Properties predicted by machine learning for real and hypothetical materials (not calculations)

Formula, Symmetry, Case, Method, Result
BiB2AsO7, R32, at 300 K, ML-r2SCAN, isotope-pure lattice thermal conductivity (LTC) 4 W/(m·K)
Pb3Ge6O12P2, P-3, at 300 K, ML-r2SCAN, isotope-pure lattice thermal conductivity (LTC) 1.1 W/(m·K)
ZnSiP, "C2/m, monoclinic", 300 K, ML-r2SCAN, isotope-pure lattice thermal conductivity (LTC) 12 W/(m·K)
K2Cu2ThS4, "C2/m, monoclinic", 300 K, ML-r2SCAN+rVV10, isotope-pure lattice thermal conductivity (LTC) 1.8 W/(m·K)
Cd3Ag6Ge3S13, "Pmn21, orthorhombic", -, ML-r2SCAN, "κL (avg., isotopically pure, 300 K, r2SCAN-BTE) 0.5 W/(m·K)"
Li12Bi2Te3Se2S4, "P-1, triclinic", -, ML-r2SCAN+rVV10, "κL (avg., isotopically pure, 300 K, r2SCAN-BTE) 1.4 W/(m·K)"
ZnIn4As4Te, "I-4, tetragonal", -, ML-r2SCAN, "κL (avg., isotopically pure, 300 K, r2SCAN-BTE) 10 W/(m·K)"
La2SeS2, "Immm, orthorhombic", 300 K, ML-r2SCAN+rVV10, isotope-pure lattice thermal conductivity (LTC) 5 W/(m·K)
Ca2Al3In3GeSe10, "Cmc21, orthorhombic", 300 K, ML-r2SCAN+rVV10, isotope-pure lattice thermal conductivity (LTC) 0.5 W/(m·K)
SrAl2As2, R-3m, at 300 K, ML-r2SCAN, isotope-pure lattice thermal conductivity (LTC) 13 W/(m·K)
Na4Hf3Mn3Sn3W4O32, P42nm, at 300 K, ML-r2SCAN, isotope-pure lattice thermal conductivity (LTC) 6 W/(m·K)
CsAs, "P41, tetragonal", -, ML-r2SCAN+rVV10, "κL (avg., isotopically pure, 300 K, r2SCAN-BTE) 0.4 W/(m·K)"
Ba3O2S, "C2/c, monoclinic", 300 K, ML-r2SCAN+rVV10, isotope-pure lattice thermal conductivity (LTC) 1.8 W/(m·K)
ScGaO3, "R3c, rhombohedral", -, ML-r2SCAN, "κL (avg., isotopically pure, 300 K, r2SCAN-BTE) 10 W/(m·K)"
BeGaBO4, "I-4, tetragonal", 300 K, ML-r2SCAN, isotope-pure lattice thermal conductivity (LTC) 44 W/(m·K)
cubic double perovskite Sr2AlSbO6, -, 300 K, ML-r2SCAN, isotope-pure lattice thermal conductivity (LTC) 9 W/(m·K)
SrGa3GeRuO10, Cmc21, at 300 K, ML-r2SCAN, isotope-pure lattice thermal conductivity (LTC) 3.1 W/(m·K)
CdAl2Se2S2, "C2, monoclinic", -, ML-r2SCAN, "κL (avg., isotopically pure, 300 K, r2SCAN-BTE) 6 W/(m·K)"
C8H6ClNO2, P212121, at 300 K, ML-r2SCAN, isotope-pure lattice thermal conductivity (LTC) 1.3 W/(m·K)
CuCoGeS4, "Imma, orthorhombic", temperature: 300, ML-r2SCAN+rVV10, "κL (avg., isotopically pure, 300 K, r2SCAN-BTE) 13 W/(m·K)"
YCuZrS4, "Imma, orthorhombic", 300 K, ML-r2SCAN, isotope-pure lattice thermal conductivity (LTC) 3.2 W/(m·K)
Er(OH)Se, "Pnnm, orthorhombic", temperature: 300, ML-r2SCAN, "κL (avg., isotopically pure, 300 K, r2SCAN-BTE) 4 W/(m·K)"
tribasic sodium phosphate (Na3PO4), "I-42m, tetragonal", -, ML-r2SCAN, "κL (avg., isotopically pure, 300 K, r2SCAN-BTE) 4 W/(m·K)"
SrCuF4, "I4/mcm, tetragonal", 300 K, ML-r2SCAN, isotope-pure lattice thermal conductivity (LTC) 4 W/(m·K)